| Crystal | Method | ΔG_seg at grain boundaries [eV] |
|---|---|---|
| copper containing dissolved antimony at 450 kelvin | ML-r2SCAN | -0.75 |